# Approximate values from a learned model for real and hypothetical materials (not simulated directly)

compound, symmetry, system, functional, remark, result
RhAs2, P21/c, "Se on As's site, in the growth that favours it most", ML-r2SCAN with HSE06 band edges, further charges may be stable, defect formation energy with EF halfway between the VBM and CBM 0.27 eV
YPd3 on O-terminated diamond(111), -, -, ML-DFT-r2SCAN, -, interfacial energy γ -3.41 J m⁻²